Rough figures, taken from calculations and perturbed at random

1. bulk 2H-WS2, Ta replacing a W atom beside Cl replacing a S atom: approximate HSE06 neutral-state association energy 2.22 eV
2. crystalline InGaZnO4, with Ga and Zn ordered in rows, Ga vacancy beside Hf substituting for In: approximate HSE06 (remark: Hf_In–v_Ga can rearrange into a lower defect; v_Ga(-2) can rearrange into a lower defect; v_Ga can rearrange into a lower defect) energy lowering upon pairing, Hf_In(+1) + v_Ga(-2) → Hf_In–v_Ga(-1) 0.97 eV
3. MgO [Fm-3m], interstitial H beside a Ga atom occupying a Mg site: approximate HSE06 pair binding energy at total charge +2 -0.25 eV
4. HfZrO4 [Pc], complex of yttrium on the zirconium site and an oxygen vacancy, an ordered alloy: approximate HSE06 reaction energy gain for Y_Zr(-1) + v_O(-2) → Y_Zr–v_O(-3) -0.04 eV